Machine-learning estimates, not calculations

Within ML-HSE06, Mg occupying one Zr site and substitutional As on the Hf site on neighbouring sites in HfZrO4 [Pc] (an ordered alloy) is found to have a binding energy (positive if they attract) (Fermi level at the host's own trapped hole's level) of 0.32 eV.

Within surrogate HSE06, a complex of phosphorus substituting for silicon and yttrium in place of one carbon atom in 4H-SiC [P63mc] is found to have a binding energy (positive if they attract) (Fermi level at mid-gap) of 1.3 eV.

The nearest-neighbour configuration of Nb on the Si sublattice and Nb substituting for Si in beta-Si3N4 was studied in ML-HSE06, where its fixed-charge binding energy for Nb_Si(-1) + Nb_Si(0) → Nb_Si–Nb_Si(-1) equals 1.34 eV.

Within ML-HSE06, the Ca_Al substitutional defect and one O atom in an interstitial position on neighbouring sites in wurtzite AlN is found to have a fixed-charge binding energy for Ca_Al(-1) + O_i(0) → Ca_Al–O_i(-1) of 0.63 eV.

As on Si's site next to K on Si's site in diamond cubic Si [Fd-3m] was studied in ML-predicted HSE06, where its fixed-charge binding energy for As_Si(+1) + K_Si(0) → As_Si–K_Si(+1) equals 0.98 eV.

A nearest-neighbor pair of a Fe_i interstitial and substitutional C on the Hf sublattice in monoclinic HfO2 [P21/c] was studied in surrogate HSE06, where its defect-pair binding energy for C_Hf(0) + Fe_i(+2) → C_Hf–Fe_i(+2) equals 2.11 eV.

Substitutional Nb on the Ga site with a single Cl atom replacing O as its nearest neighbour in β-Ga2O3 was studied in ML-estimated HSE06, where its energy gain upon Cl_O(+1) + Nb_Ga(+1) → Cl_O–Nb_Ga(+2) equals -0.61 eV.

Within ML-estimated HSE06, one Se atom in place of a host N atom directly beside the Al-on-Ga substitution in wurtzite GaN [P63mc] is found to have a stabilization energy of the pair in Al_Ga(0) + Se_N(+1) → Al_Ga–Se_N(+1) of -0.09 eV.

Ge on Al's site next to Hf on Al's site in θ-Al2O3 [C2/m] was studied in estimated HSE06, where its neutral binding energy equals 1.95 eV.

Within ML-HSE06, substitutional B on the Ga site and one Cr atom in an interstitial position side by side in zinc-blende GaAs is found to have a binding energy for B_Ga(0) + Cr_i(+2) → B_Ga–Cr_i(+2) of 0.12 eV.

A complex of substitutional potassium on the molybdenum sublattice and rhenium in place of one molybdenum atom in bulk 2H-MoS2 was studied in surrogate HSE06, where its complex binding energy for total charge -2 equals 1.36 eV.

Within ML-HSE06, a single Cr interstitial directly beside one C atom in place of a host O atom in hexagonal GeO2 is found to have a binding energy (positive if they attract) (C_O(0) + Cr_i(0) → C_O–Cr_i(0)) of 3.14 eV.

Within estimated HSE06, Ba on Zr's site next to Ge on Zr's site in monoclinic ZrO2 is found to have a stabilization energy of the pair in Ba_Zr(-2) + Ge_Zr(-2) → Ba_Zr–Ge_Zr(-4) of -0.27 eV.

C in place of one Si atom next to Cd on the Si site in quartz (SiO2) [P3221] was studied in ML-HSE06, where its energy lowering upon pairing, C_Si(0) + Cd_Si(-1) → C_Si–Cd_Si(-1) equals 1.24 eV.